# Surrogate-model predictions for known or invented materials (not first-principles results)

When BaGaSnF (P3m1) is calculated with ML-r2SCAN, the largest shear component of the piezoelectric strain tensor is 12 pC/N.
We ran ML-r2SCAN on YCuHgP2 (P3m1) and found that its largest shear component of the piezoelectric strain tensor is 22 pC/N.
We ran ML-r2SCAN+rVV10 and r2SCAN on WTcS$_4$ (P-6m2) and found that its largest shear component of the piezoelectric strain tensor is 1.0 pC/N.
When Li$_6$Zr$_5$Tl$_4$W$_5$O$_{30}$ (P-42$_1$c) is calculated with ML-r2SCAN, the largest shear component of the piezoelectric strain tensor is 15 pC/N.
When BaBPO5 (P3121) is calculated with ML-r2SCAN, the largest shear component of the piezoelectric strain tensor is 4 pC/N.
We ran ML-r2SCAN on Zr$_{24}$SbO$_{47}$ (P1) and found that its largest shear component of the piezoelectric strain tensor is 13 pC/N.
When Sc2VO4(AsO4) (P1) is calculated with ML-r2SCAN, the largest shear component of the piezoelectric strain tensor is 7 pC/N.
We ran ML-r2SCAN+rVV10 and r2SCAN on Pt2(SeO3)2(SeO4) (Cmc21) and found that its largest shear component of the piezoelectric strain tensor is 14 pC/N.
We ran ML-r2SCAN+rVV10 and r2SCAN on Mg$_2$ZnTe$_3$ (Cc) and found that its largest shear component of the piezoelectric strain tensor is 3 pC/N.
When La$_3$Al$_5$ZrO$_{14}$ (P321) is calculated with ML-r2SCAN, the largest shear component of the piezoelectric strain tensor is 8 pC/N.
We ran ML-r2SCAN+U and HSE06 on LiGeScCl6 (P321) and found that its largest shear component of the piezoelectric strain tensor is 10 pC/N.
We ran ML-r2SCAN on K$_3$Ta$_3$O$_6$(YO$_3$)$_2$ (P31m) and found that its largest shear component of the piezoelectric strain tensor is 10 pC/N.
When ordered GeTe$_{0.25}$Se$_{0.75}$ (P6$_3$mc) is calculated with ML-r2SCAN+rVV10 and r2SCAN, the largest shear component of the piezoelectric strain tensor is 121 pC/N.
When ordered Ga$_{0.5}$Al$_{0.5}$S (P-6m2) is calculated with ML-r2SCAN+rVV10 and r2SCAN, the largest shear component of the piezoelectric strain tensor is 2.9 pC/N.
When Ca$_4$Bi$_2$S (I-42d) is calculated with ML-r2SCAN+rVV10 and r2SCAN, the largest shear component of the piezoelectric strain tensor is 17 pC/N.
When CoSbO$_4$ (I4$_1$md) is calculated with ML-r2SCAN+U and HSE06, the largest shear component of the piezoelectric strain tensor is 1.5 pC/N.